Compound; Symmetry; System; Theory; Lattice thermal conductivity including grain-boundary scattering (100 nm grains) [W/m·K]
AgAlOS; #2; T = 300 K; ML-r2SCAN; 1.5
Ba6Te5Se; #12; T = 300 K; ML-r2SCAN+rVV10; 3.2
CdGa2Si15Te4Se3; #8; T = 300 K; ML-r2SCAN+rVV10; 4.1
Sr7CaNi8Br4F28; #176; T = 300 K; ML-r2SCAN+U; 1.2
RbNaZn2F6; #19; T = 300 K; ML-r2SCAN; 1.1
Y2MnHfS6; #14; T = 300 K; ML-r2SCAN; 1.3
MgZn7Te8; #216; T = 300 K; ML-r2SCAN+rVV10; 5
Se4B3; #62; T = 300 K; ML-r2SCAN; 5
Be4Ga7Si4N15; P1; at 300 K; ML-r2SCAN; 18
SrAu(SO4)2; #2; T = 300 K; ML-r2SCAN; 1.3
MgCd7S8; #216; T = 300 K; ML-r2SCAN+rVV10; 3.5
Ba2MgZnCo2F12; #102; T = 300 K; ML-r2SCAN+U; 1.4
Ba3Sc2O5S; #123; T = 300 K; ML-r2SCAN; 2.9
Y4Zr3O12; P-62m; at 300 K; ML-r2SCAN; 3.3
LiAlC; #166; T = 300 K; ML-r2SCAN; 16
BaCa2F6; #139; T = 300 K; ML-r2SCAN; 2.8